Estimates, from a fitted model

Columns: ML-estimated melting point [K]; ML-estimated formation enthalpy per atom [eV/atom]
Sc2TbF9 = 1588 -4.27
Ir3F20 = 279 -1.36
Pb3BaI7Cl = 724 -1.02
AgGa2 = 562 -0.04
ZrF2.296Cl0.574 = 1111 -3.36
AgNb4Na3N8 = 1595 -0.86
Ba3P4PtO15 = 1413 -2.71
Ca1.6Lu2.4Sn3 (I-43d) = 1683 -0.73
PRh = 1508 -0.71
Ca0.1Zn0.9F2 = 1139 -2.80
NiI2O8 = 785 -0.39
Au2Cs3Cl7 = 641 -1.34
AsIF8 = 330 -1.84
PSe2 = 663 -0.16
Sc57Pd13 = 1454 -0.41
Sr2MoO5 (C2/m) = 1715 -2.81
Zn2Si (Fm-3m) = 982 -0.05
S12O = 344 -0.12
SBr2O = 241 -0.46
LaO3 = 1647 -2.44
Pd2Y5 = 1268 -0.58
Cs2ZnGeS4 = 1123 -1.16
ErS13 = 520 -0.35
In2SiS5 = 1306 -0.81